Estimates from a network trained on simulations for real and hypothetical materials.

When the ZnSe/Zn0.625Mg0.375Se heterojunction, pseudomorphic on Ge(110) is calculated with ML-HSE06 + SOC (remark: this method failed a lab check), the valence band step from the second layer to the first layer is 0.24 eV.
When P-6m2 WC(10-10) on Pm-3m MgPd(110) is calculated with ML-r2SCAN+rVV10 (remark: this method failed a lab check), the interfacial work of separation is 3.08 J/m^2.
When rhombohedral Cs3Ta(O2)4 (cesium tetraperoxotantalate(V)) (space group R-3m) is calculated with ML-r²SCAN, the mh* is 8.0 m_e.
We ran ML-r2SCAN+rVV10 on non-crystalline ZrOxNy (O:N = 84:16) (remark: a learned potential made the glass) and found that its density (d) is 5.55 g/cm3.